Neural-network predictions for possibly hypothetical materials:

We ran ML-r2SCAN meta-GGA on Tl6SeS2 in Pnma and found that its highest longitudinal phonon frequency at gamma is 219 cm-1.

When W18TcS35 in P3m1 is calculated with ML-r2SCAN+rVV10, the highest longitudinal phonon frequency at gamma is 450 cm-1.